Estimates, from a fitted model

For each compound: ML-estimated band gap [eV]; ML-estimated formation energy [eV/atom]
Dy2Sn3As4S16 = 1.80 -0.69
NaTl6Si3BiS11 = 2.00 -0.66
Cs6MgSe4 = 2.77 -1.38
Tl2GaP2S7 = 2.65 -0.53
BeSiP2 = 2.02 -0.50
CsPdBr3 [R3m, no. 160] = 1.89 -1.15
NaAg2AsS4 [I-42m, no. 121] = 2.39 -0.39
K2Cd0.6Hg5.4S7 = 1.72 -0.54
Ca2BeZn3P4 = 1.64 -0.80
BaKAsTe3 = 1.27 -1.00
K2CuGeSe4 = 1.73 -0.81
ordered Zn0.75Cd0.25Te = 2.00 -0.56
CdSnSb2 = 0.09 -0.05
Sr2Mg(NdO3)2 = 5.16 -3.39
Mn0.98Co0.02Te = 1.67 -0.54
InK0.85Te2Tl0.15 = 1.46 -0.73